# Values estimated by a neural network (not first-principles results)

ML-r2SCAN+rVV10 run on Ag₂CsS₂Se₂V in No. 3 finished: directionally averaged lattice thermal conductivity κl at 300 K for a monoisotopic composition (Peierls–Boltzmann equation, r2SCAN) = 0.44 W m-1 K-1
ML-r2SCAN+rVV10 run on AlIr₂SbTa₂ in No. 115, temperature: 300 finished: directionally averaged lattice thermal conductivity κl at 300 K for a monoisotopic composition (Peierls–Boltzmann equation, r2SCAN) = 25.3 W m-1 K-1
ML-r2SCAN+rVV10 run on MgGa4Sn2As2Se3 in I-42m, at 300 K finished: isotopically pure lattice thermal conductivity = 9.6 W m-1 K-1
ML-r2SCAN meta-GGA run on Ge3Sb2O9 in P63/m, at 300 K finished: isotopically pure lattice thermal conductivity = 1.70 W m-1 K-1
ML-r2SCAN meta-GGA run on Ba₃Mo₂O₉ in No. 161 finished: directionally averaged lattice thermal conductivity κl at 300 K for a monoisotopic composition (Peierls–Boltzmann equation, r2SCAN) = 0.99 W m-1 K-1
ML-r2SCAN+U run on Fe₂O₁₂Sb₃V in No. 15, at a temperature of 300 K finished: isotopically pure lattice thermal conductivity = 8.4 W m-1 K-1
ML-r2SCAN meta-GGA run on ordered Hf₀.₅Zr₀.₅O₂ in No. 65, temperature: 300 finished: directionally averaged lattice thermal conductivity κl at 300 K for a monoisotopic composition (Peierls–Boltzmann equation, r2SCAN) = 20.8 W m-1 K-1
ML-r2SCAN meta-GGA run on Gd₂MoO₆ in No. 15 finished: directionally averaged lattice thermal conductivity κl at 300 K for a monoisotopic composition (Peierls–Boltzmann equation, r2SCAN) = 2.65 W m-1 K-1